According to ML-DFT (r2SCAN), a neutral Zn vacancy in Al2ZnPd3 (P4/mmm) (Zn-rich) has an E_form of 0.99 eV.

According to ML-DFT (r2SCAN), a neutral silicon vacancy in Er3Si4Ti4Y3 (P-3m1) (silicon-rich environment) has an E_form of 3.65 eV.

At the ML-DFT (r2SCAN) level, a neutral nitrogen vacancy in Ba4C2CuN (R-3m) (nitrogen-rich environment) shows an E_form of 2.06 eV.

At the ML-DFT (r2SCAN) level, a neutral Pd vacancy in Pd7Cu4Sn (P-3m1) (Pd-rich) shows an E_form of 1.03 eV.

At the ML-DFT (r2SCAN) level, a neutral oxygen vacancy in Cu7La2Mg4O15 (Cmmm) (oxygen-rich environment) shows an E_form of 1.73 eV.

At the ML-DFT (r2SCAN) level, a neutral N vacancy in NaCa2ReN4 (Pmn21) (N-rich) shows an E_form of 3.16 eV.

At the ML-r2SCAN+rVV10 level, a neutral sulfur vacancy in BaGeHgS4 (Ama2) (sulfur-rich environment) shows an E_form of 1.52 eV.

According to ML-DFT (r2SCAN), a neutral gallium vacancy in Ga2Zr (Fd-3m) (gallium-rich environment) has an E_form of 1.17 eV.

According to ML-r2SCAN+rVV10, a neutral oxygen vacancy in KO8Os2 (P-1) (oxygen-rich environment) has an E_form of 1.03 eV.

According to ML-r2SCAN+rVV10, a neutral yttrium vacancy in CsPbSe3Y (P2_1/m) (yttrium-rich environment) has an E_form of 8.14 eV.

At the ML-r2SCAN+rVV10 level, a neutral O vacancy in Si(NO3)4 (P21/c) (O-rich) shows an E_form of 0.78 eV.

According to ML-DFT (r2SCAN), a neutral oxygen vacancy in BiGa7Gd24O48 (Cm) (oxygen-rich environment) has an E_form of 4.41 eV.

According to ML-DFT (r2SCAN), a neutral Fe vacancy in KCa2Fe4As4F2 (I4/mmm) (Fe-rich) has an E_form of 0.56 eV.

According to ML-DFT (r2SCAN), a neutral Si vacancy in Cu2BeSiSe4 (Pmn21) (Si-rich) has an E_form of 2.65 eV.

At the ML-r2SCAN+rVV10 level, a neutral sulfur vacancy in CdS (P6_3mc) (sulfur-rich environment) shows an E_form of 3.02 eV.

According to ML-DFT (r2SCAN), a neutral Ag vacancy in Mg2Ag2GeTeSe4 (C2) (Ag-rich) has an E_form of 0.76 eV.